Surrogate-model predictions

1. hexagonal molybdenum mononitride (10-10) with a hexagonal NbAu$_{2}$(11-20) overlayer: ML-r²SCAN+rVV10 separation work 3.4 J/m2
2. cubic TiRu(110) with a hexagonal scandium diboride (10-11) overlayer: ML-r²SCAN+rVV10 separation work 4.5 J/m2
3. orthorhombic TlAgTe(001) with a body-centered tetragonal indium(101) overlayer: ML-r²SCAN+rVV10 (remark: this method failed a lab check: work of separation) separation work 0.8 J/m2
4. P63/mmc Ru(0001) on Pm-3m HoHg(100): ML-r²SCAN+rVV10 separation work 3.8 J/m2
5. tetragonal CuAu(101) with a fcc rhodium(111) overlayer: ML-r²SCAN+rVV10 separation work 3.5 J/m2
6. cobalt aluminide (110)/ceria(110) (fluorite type): ML-r²SCAN+rVV10 (remark: this method failed a lab check: a work of adhesion's change between two substrates) ideal work of separation (W$_{sep}$) 1.6 J/m2
7. Fm-3m PbSe(100) on Fm-3m Mg2Ge(110): ML-r²SCAN+rVV10 separation work 1.1 J/m2
8. half-Heusler LiAlGe(110) with a monoclinic alumina(100) overlayer: ML-r²SCAN+rVV10 separation work 0.5 J/m2
9. tetragonal barium tungstate (001) with a cubic gallium phosphide (100) overlayer: ML-r²SCAN+rVV10 separation work 0.8 J/m2
10. bcc sodium(100) with a tetragonal pentavanadium trisilicide (100) overlayer: ML-r²SCAN+rVV10 separation work 1.4 J/m2
11. sillenite bismuth silicon oxide (100) with a cubic iridium(100) overlayer: ML-r²SCAN+rVV10 (remark: this method failed a lab check: work of separation) separation work 1.9 J/m2
12. rhombohedral PtTe(0001) with a hexagonal dihafnium sulfide (10-10) overlayer: ML-r²SCAN+rVV10 separation work 1.1 J/m2
13. A15 Nb$_{3}$Au(110) with an orthorhombic chrome carbide (001) overlayer: ML-r²SCAN+rVV10 separation work 4.7 J/m2
14. Im-3m Na(100) on Pm-3m Ba3SnO(100): ML-r²SCAN+rVV10 separation work 0.7 J/m2
15. monoclinic Cu$_{2}$SiS$_{3}$(010) with a cubic Cu$_{3}$Au(100) overlayer: ML-r²SCAN+rVV10 (remark: this method failed a lab check: work of separation) separation work 1.7 J/m2
16. hexagonal molybdenum mononitride (10-10) with a tetragonal manganese aluminum (001) overlayer: ML-r²SCAN+rVV10 separation work 3.9 J/m2
17. cubic barium telluride (100) with a fluorite-type nickel disilicide (111) overlayer: ML-r²SCAN+rVV10 (remark: this method failed a lab check: work of separation) separation work 0.6 J/m2
18. Fm-3m YSb(100) on Fm-3m KCl(100): ML-r²SCAN+rVV10 (remark: this method failed a lab check: work of separation) separation work 0.5 J/m2
19. Fd-3m LiZn(110) on R-3m BaGeF6(01-12): ML-r²SCAN+rVV10 (remark: this method failed a lab check: work of separation) separation work 0.9 J/m2
20. cubic MgPd(110) with a cubic Pd$_{3}$Sn(110) overlayer: ML-r²SCAN+rVV10 separation work 2.9 J/m2
21. rhombohedral lithium niobate (11-20) with a C15 ZrW$_{2}$(110) overlayer: ML-r²SCAN+rVV10 (remark: this method failed a lab check: work of separation) separation work 2.8 J/m2
22. rhombohedral antimony telluride (0001) with a hexagonal nickel antimonide (10-11) overlayer: ML-r²SCAN+rVV10 (remark: this method failed a lab check: work of separation) separation work 1 J/m2
23. I4/mmm In(101) on Im-3m Nb(111): ML-r²SCAN+rVV10 separation work 2.9 J/m2
24. Cmcm Pd3Te2(021) on P63/mmc Co(0001): ML-r²SCAN+rVV10 separation work 2.7 J/m2
25. B2 ErMg(110) with an orthorhombic platinum digermanide (101) overlayer: ML-r²SCAN+rVV10 separation work 3 J/m2
26. cubic LaMg(100) with a B2 YAg(110) overlayer: ML-r²SCAN+rVV10 separation work 1.6 J/m2
27. body-centered tetragonal indium(101) with a L12 NbIr$_{3}$(110) overlayer: ML-r²SCAN+rVV10 separation work 3.6 J/m2
28. α-GaGeTe(0001) with a cubic titanium nitride (100) overlayer: ML-r²SCAN+rVV10 (remark: this method failed a lab check: work of separation) separation work 0.5 J/m2
29. C15 MgCu$_{2}$(111) with a rhombohedral PdCoO$_{2}$(01-15) overlayer: ML-r²SCAN+rVV10 separation work 3.3 J/m2
30. cubic cadmium selenide (100) with a rutile ruthenium dioxide (100) overlayer: ML-r²SCAN+rVV10 (remark: this method failed a lab check: work of separation) separation work 0.5 J/m2
31. cubic yttrium antimonide (100) with a fcc gold(100) overlayer: ML-r²SCAN+rVV10 separation work 1.8 J/m2
32. tetragonal barium tritelluride (100) with a hexagonal nickel nitride (0001) overlayer: ML-r²SCAN+rVV10 (remark: this method failed a lab check: work of separation) separation work 2.3 J/m2